Estimates for ideal, clean interfaces

ML-r2SCAN+rVV10 gives a β-Co(110)/rhombohedral RbLaS2(10-14) stack (remark: this method failed a lab check: work of separation) an interface separation energy of 1.13 J/m2.
ML-r2SCAN+rVV10 predicts that a tetragonal Ir3Si(110)/cubic MgPd(111) stack has an interface separation energy of 3.53 J/m2.
ML-r2SCAN+rVV10 predicts that a hexagonal NbN(10-10)/calcium ferrite-type SrIn2O4(100) stack (remark: this method failed a lab check: work of separation) has an interface separation energy of 1.61 J/m2.
ML-r2SCAN+rVV10 predicts that Pmmn Cu3Al(001) on Pm-3m HfRu(100) has an interface separation energy of 4.02 J/m2.
ML-r2SCAN+rVV10 predicts that Pm-3m FeRh(111) on P63/mmc K3P(0001) (remark: this method failed a lab check: work of separation) has an interface separation energy of 0.95 J/m2.
ML-r2SCAN+rVV10 gives P63/mmc Sr(0001) on Pm-3m CoGa(110) an interface separation energy of 2.02 J/m2.
ML-r2SCAN+rVV10 predicts that a cubic V3Ge(100)/cubic Mo3Si(100) stack has an interface separation energy of 4.98 J/m2.
ML-r2SCAN+rVV10 predicts that the LiTaO3(11−20)–Bi(0001) interface (remark: this method failed a lab check: a work of adhesion's change between two substrates) has a work of interfacial separation per unit area of 0.34 J/m2.
ML-r2SCAN+rVV10 gives a cubic VN(100)/cubic Nb3Ge(110) stack an interface separation energy of 3.29 J/m2.
ML-r2SCAN+rVV10 gives Cmc21 HfGeTe4(010) on Pnma MoO3(100) an interface separation energy of 0.25 J/m2.
ML-r2SCAN+rVV10 gives a face-centered cubic Pd(100)/MgCu2-type YPt2(110) stack an interface separation energy of 3.4 J/m2.
ML-r2SCAN+rVV10 gives a hexagonal Hf3Al3C5(0001)/orthorhombic PbO(100) stack (remark: this method failed a lab check: work of separation) an interface separation energy of 0.76 J/m2.